Estimates for ideal, clean interfaces

* P4/nmm ThOTe(001) on F-43m CdS(100): ML-predicted r2SCAN+rVV10 ideal work of separation 0.46 J m-2
* IrSi(011) covered by Rh(111): ML-predicted r2SCAN+rVV10 (remark: this method has passed no lab check, and failed one on pairs that react) ideal work of separation 3.97 J m-2
* TbMg(100)/CaI₂(0001) interface: ML-predicted r2SCAN+rVV10 (remark: this method failed a lab check: work of separation) ideal work of separation 0.59 J m-2
* P63/mmc Nb2GaC(0001) on Pa-3 PdSb2(100): ML-predicted r2SCAN+rVV10 ideal work of separation 3.06 J m-2